Estimated by a model fitted to DFT

We ran surrogate r2SCAN+rVV10 on NbN (10-10) [P-6m2] on top of ZnF2 (101) [P4_2/mnm] (remark: this method failed a lab check: work of separation) and found that its work of separation (WoS) is 0.88 J/m^2.

When NbC (100) [Fm-3m] on top of CdSe (110) [F-43m] is calculated with surrogate r2SCAN+rVV10 (remark: this method failed a lab check: work of separation), the work of separation (WoS) is 0.7 J/m^2.

We ran surrogate r2SCAN+rVV10 on a V (110)/Hf-terminated SrHfO3 (010) stack (remark: this method failed a lab check: a work of adhesion's change between two substrates) and found that its interfacial cleavage energy is 2.02 J/m^2.

When MoN (11-20) [P6_3mc] on top of ThRh3 (110) [Pm-3m] is calculated with surrogate r2SCAN+rVV10, the work of separation (WoS) is 4 J/m^2.

When P-3m1 CaMg2Bi2(0001) on P-62m CaAgAs(10-10) is calculated with surrogate r2SCAN+rVV10, the work of separation (WoS) is 1.22 J/m^2.

When ZnSnSb2 (100) [I-42d] on top of CdSnAs2 (100) [I-42d] is calculated with surrogate r2SCAN+rVV10, the work of separation (WoS) is 1.44 J/m^2.

When AuZn (111) [Pm-3m] on top of NdTe (100) [Fm-3m] is calculated with surrogate r2SCAN+rVV10, the work of separation (WoS) is 1.51 J/m^2.

When Pm-3m BaNbO3(100) on Fd-3m TiW(100) [bcc (100)] is calculated with surrogate r2SCAN+rVV10, the work of separation (WoS) is 2.88 J/m^2.

When LaMg2 (111) [Fd-3m] on top of NiMnSb (111) [F-43m] is calculated with surrogate r2SCAN+rVV10, the work of separation (WoS) is 2.27 J/m^2.

We ran surrogate r2SCAN+rVV10 on P6/mmm YGa2(11-20) on F-43m BeTe(111)B (remark: this method failed a lab check: work of separation) and found that its work of separation (WoS) is 1.22 J/m^2.

We ran surrogate r2SCAN+rVV10 on Fd-3m ZrMo2(100) on Fm-3m CaF2(110) (remark: this method failed a lab check: work of separation) and found that its work of separation (WoS) is 1.08 J/m^2.

We ran surrogate r2SCAN+rVV10 on C2/m Sr2Ru3O10(100) on P63/mmc TaS2(0001) and found that its work of separation (WoS) is 0.51 J/m^2.

When P63/mmc TaS2(0001) on P-6m2 LiPd(0001) is calculated with surrogate r2SCAN+rVV10, the work of separation (WoS) is 2.81 J/m^2.

When ErSb (100) [Fm-3m] on top of SrTl (110) [Pm-3m] is calculated with surrogate r2SCAN+rVV10, the work of separation (WoS) is 1.04 J/m^2.

We ran surrogate r2SCAN+rVV10 on a Ru (0001)/Sb2O3 (100) stack (remark: this method failed a lab check: a work of adhesion's change between two substrates) and found that its interfacial cleavage energy is 0.84 J/m^2.

When NbRh3 (110) [Pm-3m] on top of W (110) [Im-3m] is calculated with surrogate r2SCAN+rVV10, the work of separation (WoS) is 5.36 J/m^2.

When Fm-3m CaS(100) on I-42m Cu2CdSnS4(001) is calculated with surrogate r2SCAN+rVV10, the work of separation (WoS) is 0.72 J/m^2.

When ZrGe2 (010) [Cmcm] on top of Au (110) [Fm-3m] is calculated with surrogate r2SCAN+rVV10, the work of separation (WoS) is 2.41 J/m^2.

When Ta (110) [Im-3m] on top of Fe (100) [Im-3m] is calculated with surrogate r2SCAN+rVV10, the work of separation (WoS) is 5.07 J/m^2.

We ran surrogate r2SCAN+rVV10 on Rh2P (111) [Fm-3m] on top of Ag3AsS4 (010) [Pmn2_1] (remark: this method failed a lab check: work of separation) and found that its work of separation (WoS) is 1.36 J/m^2.

When Fe (110) [Im-3m] on top of LaCuOS (101) [P4/nmm] is calculated with surrogate r2SCAN+rVV10 (remark: this method failed a lab check: work of separation), the work of separation (WoS) is 1.97 J/m^2.

We ran surrogate r2SCAN+rVV10 on La(001) on YB6(111) (calcium hexaboride structure) (remark: this method has passed no lab check, and failed one on pairs that react) and found that its interfacial cleavage energy is 2.14 J/m^2.

We ran surrogate r2SCAN+rVV10 on AuSn4 (010) [Ccce] on top of BiO2 (11-1) [C2/c] (remark: this method failed a lab check: work of separation) and found that its work of separation (WoS) is 1.43 J/m^2.

We ran surrogate r2SCAN+rVV10 on Rh (100) [Fm-3m] on top of LaS (100) [Fm-3m] and found that its work of separation (WoS) is 2.85 J/m^2.

We ran surrogate r2SCAN+rVV10 on LaMg3 (111) [Fm-3m] on top of FePt (001) [P4/mmm] and found that its work of separation (WoS) is 3.06 J/m^2.

We ran surrogate r2SCAN+rVV10 on PdTe2 (0001) [P-3m1] on top of Bi2Ir2O7 (111) [Fd-3m] and found that its work of separation (WoS) is 1.23 J/m^2.

We ran surrogate r2SCAN+rVV10 on a CuZn (110)/LiF (001) stack (remark: this method failed a lab check: a work of adhesion's change between two substrates) and found that its interfacial cleavage energy is 0.34 J/m^2.

When MoO2 (101) [P4_2/mnm] on top of TbZn (111) [Pm-3m] is calculated with surrogate r2SCAN+rVV10, the work of separation (WoS) is 3.72 J/m^2.

When IrGe (001) [Pnma] on top of YPt2 (100) [Fd-3m] is calculated with surrogate r2SCAN+rVV10, the work of separation (WoS) is 3.39 J/m^2.

We ran surrogate r2SCAN+rVV10 on PrOI (001) [P4/nmm] on top of RuSi (100) [P2_13] and found that its work of separation (WoS) is 0.45 J/m^2.

We ran surrogate r2SCAN+rVV10 on MgF2 (100) [P4_2/mnm] on top of Ca3BN3 (110) [P4/mmm] and found that its work of separation (WoS) is 0.56 J/m^2.

When TiSe (10-10) [P6_3/mmc] on top of Ac2O3 (0001) [P-3m1] is calculated with surrogate r2SCAN+rVV10 (remark: this method failed a lab check: work of separation), the work of separation (WoS) is 1.04 J/m^2.